# Machine-learning estimates (not simulated directly)

ML-r2SCAN run on La-Al-Co-Au compound La4Al5CoAu4 [P21/c] finished: ωp = 2.34 eV
ML-r2SCAN run on crystalline Ta3MnN4 on amorphous Al2O3 with 4.5 O/nm² between them (remark: a learned potential made the glass; this method failed a lab check) finished: Φm,eff = 5.05 eV
ML-r2SCAN with HSE06's shift run on melt-quenched amorphous ZrO2-Ta2O5 (molar ratio 92.5:7.5) (remark: a learned potential made the glass; this method failed a lab check) finished: estimated Tauc bandgap Eg = 4.93 eV
ML-r2SCAN run on Hf-Cu-Au compound HfCuAu [P4/nmm] finished: estimated band gap = 0.00 eV